Surrogate-model predictions

[surrogate r2SCAN+rVV10] R-3m B13C2(0001) on Pnna BiNbO4(010) (remark: this method failed a lab check: work of separation): separation work = 1.65 J m-2